Approximate values: calculated results with some random noise added.

The approximate r²SCAN+rVV10 functional places the work of separation for Au(001) on TiSi(110) (FeB structure) at about 2.52 J/m².
In the case of Ni(111) on TiO2(100) (rutile structure) (remark: this method failed a lab check: a work of adhesion's change between two substrates), the work of separation from approximate r²SCAN+rVV10 is 1.4 J/m².
The work of separation obtained with approximate r²SCAN+rVV10 for GeSb₂Te₄(0001) (R3̄m) on CaMoO₄(001) (I4₁/a) is about 0.26 J/m².
Here the work of separation for Tl(0001) on CaCO3(10−14) (calcite structure) (remark: this method failed a lab check: a work of adhesion's change between two substrates) is given by approximate r²SCAN+rVV10 as 0.14 J/m².
In the case of the Sn(100)/B-ended Ta₂B(001) interface, the work of separation from approximate r²SCAN+rVV10 is 1.73 J/m².
The work of separation that approximate r²SCAN+rVV10 assigns to Ti₃Al(101̄0) (P6₃/mmc) on LiTaO₃(112̄0) (R3c) (remark: this method failed a lab check: work of separation) is about 3.2 J/m².
Estimated work of separation for RbSmS₂(101̄4) (R3̄m) on Te(101̄0) (P3₁21) (approximate r²SCAN+rVV10): about 0.54 J/m².
Q: What is the approximate r²SCAN+rVV10 work of separation for NdSe(100) (Fm3̄m) on V₂AlC(0001) (P6₃/mmc)? A: 1.99 J/m².
The work of separation for HoAs(100) (Fm3̄m) on WN(101̄0) (P6̄m2), according to approximate r²SCAN+rVV10, is 1.0 J/m².
Approximate r²SCAN+rVV10 puts the work of separation for Pm-3m VIr3(111) on P-6m2 MoP(0001) at about 5.31 J/m².
Note on HfSiO₄(101) (I4₁/amd) on GaP(110) (F4̄3m): work of separation with approximate r²SCAN+rVV10 is 0.7 J/m².
For InSe(0001) (R3m) on Rb₂S₅(001) (P2₁2₁2₁), the approximate r²SCAN+rVV10 work of separation is about 0.00 J/m².
The value we adopt for the approximate r²SCAN+rVV10 work of separation of Fm-3m PaN(100) on Fdd2 Ag2O3(010) (remark: this method failed a lab check: work of separation) is 11.20 J/m².
Note on I-42d CdSiAs2(110) on P-3m1 CaCd2P2(10-11): work of separation with approximate r²SCAN+rVV10 is 1.05 J/m².
Checked the approximate r²SCAN+rVV10 work of separation for the In(101)/MoC(101̄0) interface and got 2.0 J/m².
